Estimated by a model fitted to DFT

formula; theory; remark; ideal work of separation (W_sep) [J m-2]
YCo5 (0001)/PdCoO2 (01-15) interface; estimated r2SCAN+rVV10; -; 3.01
Fm-3m Co(100) on I41/amd BaCu2O2(112); estimated r2SCAN+rVV10; this method failed a lab check: work of separation; 1.89